According to ML-r2SCAN, Cu5RuO4 [C2/c] has a ΔE_f of -0.5 eV/atom.

At the ML-r2SCAN level, LaMgZr2ScCu27Ag13 [Pmmn] shows a ΔE_f of 0.0 eV/atom.